Task: estimate the ML-DFT-r2SCAN result for the (100) surface plane of monoclinic Cs$_{2}$NaNi$_{8}$O$_{24}$Zn$_{4}$ (C2/m).
Answer: work function 4.37 eV

Task: estimate the ML-DFT-r2SCAN result for the (111) surface plane of orthorhombic Cr$_{3}$FeGe$_{24}$Ti$_{8}$ (C222).
Answer: work function 4.38 eV

Q: What does ML-DFT-r2SCAN give for the (010) surface plane of orthorhombic Ag$_{6}$Au$_{6}$Y$_{9}$Zn (Pmn2$_{1}$)?
A: The work function is 3.53 eV.

Task: estimate the ML-DFT-r2SCAN result for the (0001) surface plane of hexagonal Fe$_{6}$GeMn (P$\bar{6}$m2).
Answer: work function 4.66 eV